Estimated by a model fitted to DFT

Within estimated DFT-HSE06, the C–Cr complex (C_i–Cr_i) in monoclinic zirconia in No. 14 (remark: shallow levels aren't counted) is found to have a double acceptor level (2−/1−) above Ev of 4.44 eV. Re on Ga's site next to interstitial N in β-Ga2O3 in C2/m was studied in ML-estimated DFT-HSE06, where its binding energy ((Re_Ga–N_i)^{••} from Re_Ga^{••} + N_i^{×}, > 0 is attractive) equals 0.97 eV. Within estimated DFT-HSE06, the Cu–Li complex (Cu_i–Li_i) in silicon (Si) is found to have a binding energy (neutral defects, > 0 is attractive) of 0.41 eV. The B–K complex (B_Si–K_i) in 3C-silicon carbide in No. 216 was studied in estimated DFT-HSE06 (remark: shallow levels aren't counted), where its donor level (0/1+) above Ev equals 0.04 eV. The Fe–Si complex (FeAl–SiAl) in aluminum nitride (AlN) was studied in ML-DFT-HSE06, where its binding energy (Fermi level at the conduction band minimum, > 0 is attractive) equals 0.58 eV. Within ML-predicted DFT-HSE06, the Si–W complex (SiHf–WHf) in ferroelectric orthorhombic hafnium oxide is found to have a binding energy (neutral defects, > 0 is attractive) of 0.14 eV. Se on N's site next to interstitial N in wurtzite GaN in P63mc was studied in surrogate DFT-HSE06, where its binding energy ((Se_N–N_i)^{×} from Se_N^{•} + N_i′, > 0 is attractive) equals 0.37 eV. The P–K complex (P_Si–K_i) in α-quartz silica was studied in ML-predicted DFT-HSE06 (remark: shallow levels aren't counted), where its transition level (0/2+) above Ev equals 4.36 eV. Pt_i diffusion in zinc-blende boron nitride (q = +2) was studied in ML-predicted DFT-HSE06, where its migration barrier equals 2.5 eV. Fe on Al's site next to W on Al's site in alpha-Al2O3 in R-3c was studied in ML-predicted DFT-HSE06, where its binding energy (Fermi level at the valence band maximum, > 0 is attractive) equals -1.7 eV. Within estimated DFT-HSE06, Cu on Zn's site next to Sc on Zn's site in wurtzite ZnO in P63mc is found to have a binding energy ((Cu_Zn–Sc_Zn)^{×} from Cu_Zn^{×} + Sc_Zn^{•} + e⁻, > 0 is attractive) of 0.4 eV. Ta on Al's site next to interstitial vanadium (V, which isn't a vacancy) in rhombohedral LaAlO3 in R-3c was studied in ML-estimated DFT-HSE06, where its binding energy ((Ta_Al–vanadium_i)^{•} from Ta_Al^{•} + vanadium_i^{×}, > 0 is attractive) equals 0.93 eV. Be on C's site next to K on C's site in C in Fd-3m was studied in surrogate DFT-HSE06 (remark: shallow levels aren't counted), where its double donor level (1+/2+) above Ev equals 0.49 eV.